Estimated by a model fitted to DFT

Crystal  Functional  Remark  Work of separation [J/m^2]
CaF2(110) on top of LiH(100)  surrogate r2SCAN+rVV10  -  0.67
CaS(100) on top of LiCoO2(10-14)  surrogate r2SCAN+rVV10  -  0.64
Sn(100) on top of Ti5Si4(100)  surrogate r2SCAN+rVV10  -  2.31
In(001) on top of NbSe3(001)  surrogate r2SCAN+rVV10  -  0.63
Cr2AlC(0001) on top of BaCu2Se2(001)  surrogate r2SCAN+rVV10  this method failed a lab check: work of separation  2.93
SnO2(101) on top of hexagonal MoS2(0001)  surrogate r2SCAN+rVV10  -  0.42
Pd2B(101) on top of Sr2Nb2O7(010)  surrogate r2SCAN+rVV10  this method failed a lab check: work of separation  0.64
IrSi(010) on top of HgIn(10-14)  surrogate r2SCAN+rVV10  -  2.07
SrCuAs(0001) on top of BaTiF6(11-20)  surrogate r2SCAN+rVV10  -  0.84
Fm-3m Cu(100) on P63/mmc BaAgSb(0001)  surrogate r2SCAN+rVV10  this method failed a lab check: work of separation  0.8
Zr5Te6(11-20) on top of ThNi2(0001)  surrogate r2SCAN+rVV10  -  2.89
CdSnP2(101) on top of cubic CuI(110)  surrogate r2SCAN+rVV10  -  0.6
NdB6(111) on top of BaNb7O9(001)  surrogate r2SCAN+rVV10  -  1.06
P63/mmc Zr(0001) on P63/mmc MoSe2(0001)  surrogate r2SCAN+rVV10  this method failed a lab check: work of separation  2.28
LaCu2(10-11) on top of Na(111)  surrogate r2SCAN+rVV10  -  0.93
P63/mmc NiSb(0001) on Cccm SrGa2Te4(010)  surrogate r2SCAN+rVV10  this method failed a lab check: work of separation  0.99
Er(0001) on top of Al(110)  surrogate r2SCAN+rVV10  -  2.67
ZnCl2(010) on top of Ar(110)  surrogate r2SCAN+rVV10  -  0.13
BaHCl(001) on top of Ca2AsI(10-14)  surrogate r2SCAN+rVV10  -  0.77
TiGe2(111) on top of Al(100)  surrogate r2SCAN+rVV10  -  1.67
SrCl2(111) on top of Ba3As2O8(0001)  surrogate r2SCAN+rVV10  -  0.23
K(100) on top of Ni3C(11-23)  surrogate r2SCAN+rVV10  -  1.54
P63/mmc Os(0001) on I4/mcm CuAl2(110)  surrogate r2SCAN+rVV10  -  4.9
NbPd3(001) on top of Ti8C5(01-12)  surrogate r2SCAN+rVV10  -  3.8